Estimates for ideal, clean interfaces

MgAl2O4 (100) (Fd-3m)/NiO (100) (Fm-3m) stack by estimated r²SCAN+rVV10 -> interfacial work of separation 1.3 J m⁻²
W (110) (Im-3m)/Ir2P (111) (Fm-3m) stack by estimated r²SCAN+rVV10 -> interfacial work of separation 4.6 J m⁻²
Au (111) on a Si-terminated V3Si (111) substrate by estimated r²SCAN+rVV10 (remark: this method has passed no lab check, and failed one on pairs that react) -> interfacial work of separation 2.89 J m⁻²
HfSiO4 (110) (I4_1/amd)/NdBO3 (011) (Pnma) stack by estimated r²SCAN+rVV10 -> interfacial work of separation 1.07 J m⁻²
Fm-3m Pt(111) on Pnma SrCaSi(001) by estimated r²SCAN+rVV10 (remark: this method failed a lab check: work of separation) -> interfacial work of separation 3.27 J m⁻²
MgCu2 (111) (Fd-3m)/La2O2Te (102) (I4/mmm) stack by estimated r²SCAN+rVV10 (remark: this method failed a lab check: work of separation) -> interfacial work of separation 0.98 J m⁻²
ZrW2 (110) (Fd-3m)/TiGa3 (001) (I4/mmm) stack by estimated r²SCAN+rVV10 -> interfacial work of separation 4.02 J m⁻²
P213 OsSi(100) on P63mc AlN(10-10) by estimated r²SCAN+rVV10 -> interfacial work of separation 2.57 J m⁻²
FePt (001) (P4/mmm)/BeTe (111)A (F-43m) stack by estimated r²SCAN+rVV10 (remark: this method failed a lab check: work of separation) -> interfacial work of separation 2.2 J m⁻²
Pm-3m HoRh(110) on P6/mmm VB2(10-11) by estimated r²SCAN+rVV10 -> interfacial work of separation 3.3 J m⁻²
P4/mbm V3B2(201) on Pm-3m Ca3PN(110) by estimated r²SCAN+rVV10 (remark: this method failed a lab check: work of separation) -> interfacial work of separation 1.35 J m⁻²
Pnma TiSi(110) on Fm-3m Rh2P(111) by estimated r²SCAN+rVV10 -> interfacial work of separation 2.75 J m⁻²